Properties predicted by machine learning for known or invented materials

ML-r²SCAN predicts that HfZrNi₃Au (P6₃/mmc) has a formation energy of -0.50 eV per atom.
ML-r²SCAN gives ordered ZnGe₀.₅Si₀.₅As₂ (I4̄) an electronic permittivity by r2SCAN of 12.1.